{"compound": "Au(111)–WSi₂(001) interface", "method": "ML-r2SCAN+rVV10", "remark": "this method failed a lab check", "separation work [J/m²]": 2.67}
{"compound": "Ta(110)–Mo₂C(111) interface", "method": "ML-r2SCAN+rVV10", "remark": "this method failed a lab check", "separation work [J/m²]": 4.55}
{"compound": "Bi(0001) on KCl(110) (rock salt structure)", "method": "ML-r2SCAN+rVV10", "remark": "this method failed a lab check", "separation work [J/m²]": 0.19}
{"compound": "Fe(110)–Pd₂Si(0001) interface", "method": "ML-r2SCAN+rVV10", "remark": "this method failed a lab check", "separation work [J/m²]": 3.54}
{"compound": "Re(0001) on ScB2(10−11) (aluminium diboride structure)", "method": "ML-r2SCAN+rVV10", "remark": "this method failed a lab check", "separation work [J/m²]": 3.99}
{"compound": "Fe(110)–Nb-terminated Nb₂AlC(0001) interface", "method": "ML-r2SCAN+rVV10", "remark": "this method failed a lab check", "separation work [J/m²]": 5.06}
{"compound": "In(101) on YVO4(110) (zircon structure)", "method": "ML-r2SCAN+rVV10", "remark": "this method failed a lab check", "separation work [J/m²]": 0.42}
{"compound": "Re(0001)–Si₂N₂O(110) interface", "method": "ML-r2SCAN+rVV10", "remark": "this method failed a lab check", "separation work [J/m²]": 2.16}
{"compound": "Mo(110)–PtSi(111) interface", "method": "ML-r2SCAN+rVV10", "remark": "this method failed a lab check", "separation work [J/m²]": 4.00}
{"compound": "In(101)–Ta₃N₅(011) interface", "method": "ML-r2SCAN+rVV10", "remark": "this method failed a lab check", "separation work [J/m²]": 0.82}
{"compound": "CuAu(101)–ZrN(001) interface", "method": "ML-r2SCAN+rVV10", "remark": "this method failed a lab check", "separation work [J/m²]": 2.35}
{"compound": "Na(110)–VSi-terminated V₃Si(001) interface", "method": "ML-r2SCAN+rVV10", "remark": "this method failed a lab check", "separation work [J/m²]": 1.32}
{"compound": "CuAu(101)–Ta-terminated ε-TaN-type TaN(0001) interface", "method": "ML-r2SCAN+rVV10", "remark": "this method failed a lab check", "separation work [J/m²]": 4.48}
{"compound": "Co(0001) on LiYF4(112) (scheelite structure)", "method": "ML-r2SCAN+rVV10", "remark": "this method failed a lab check", "separation work [J/m²]": 0.52}
{"compound": "TiN(001) on YTaO4(010) (M′-fergusonite structure)", "method": "ML-r2SCAN+rVV10", "remark": "this method failed a lab check", "separation work [J/m²]": 0.75}
{"compound": "Mo(110)–SnO₂(100) interface", "method": "ML-r2SCAN+rVV10", "remark": "this method failed a lab check", "separation work [J/m²]": 3.60}
{"compound": "Tl(0001)–B-terminated Mo₂B(001) interface", "method": "ML-r2SCAN+rVV10", "remark": "this method failed a lab check", "separation work [J/m²]": 1.54}
{"compound": "AgMg(110)–CaTiO₃(001) interface", "method": "ML-r2SCAN+rVV10", "remark": "this method failed a lab check", "separation work [J/m²]": 1.16}
{"compound": "V(110)–Ta₂B(101) interface", "method": "ML-r2SCAN+rVV10", "remark": "this method failed a lab check", "separation work [J/m²]": 5.03}
{"compound": "CuPd(110)–InTaO₄(010) interface", "method": "ML-r2SCAN+rVV10", "remark": "this method failed a lab check", "separation work [J/m²]": 1.40}
{"compound": "CoAl(110)–Re-terminated ReB₂(0001) interface", "method": "ML-r2SCAN+rVV10", "remark": "this method failed a lab check", "separation work [J/m²]": 4.78}
{"compound": "Ag(001)–β-gallia-type Ga₂O₃(100) interface", "method": "ML-r2SCAN+rVV10", "remark": "this method failed a lab check", "separation work [J/m²]": 0.70}
{"compound": "Be(0001)–RuB₂(110) interface", "method": "ML-r2SCAN+rVV10", "remark": "this method failed a lab check", "separation work [J/m²]": 3.39}
{"compound": "CuPd(110)–WO₂(100) interface", "method": "ML-r2SCAN+rVV10", "remark": "this method failed a lab check", "separation work [J/m²]": 1.84}
{"compound": "Pt3Sn(111) on Ti-ended TiB2(0001) (aluminium diboride structure)", "method": "ML-r2SCAN+rVV10", "remark": "this method failed a lab check", "separation work [J/m²]": 5.15}
{"compound": "W(110)–TiSi-terminated Ti₅Si₃(0001) interface", "method": "ML-r2SCAN+rVV10", "remark": "this method failed a lab check", "separation work [J/m²]": 4.55}
{"compound": "Sb(0001)–corundum-type Al₂O₃(0001) interface", "method": "ML-r2SCAN+rVV10", "remark": "this method failed a lab check", "separation work [J/m²]": 0.42}
{"compound": "Hf(0001)–TaC(001) interface", "method": "ML-r2SCAN+rVV10", "remark": "this method failed a lab check", "separation work [J/m²]": 3.66}
{"compound": "CoAl(110)–BaWO₄(001) interface", "method": "ML-r2SCAN+rVV10", "remark": "this method failed a lab check", "separation work [J/m²]": 0.68}
{"compound": "CoAl(110)–corundum-type In₂O₃(0001) interface", "method": "ML-r2SCAN+rVV10", "remark": "this method failed a lab check", "separation work [J/m²]": 1.54}
{"compound": "Ti(0001) on O-ended PtCoO2(0001) (delafossite structure)", "method": "ML-r2SCAN+rVV10", "remark": "this method failed a lab check", "separation work [J/m²]": 6.07}
{"compound": "Pd(111) on RuO2(100) (rutile structure)", "method": "ML-r2SCAN+rVV10", "remark": "this method failed a lab check", "separation work [J/m²]": 1.85}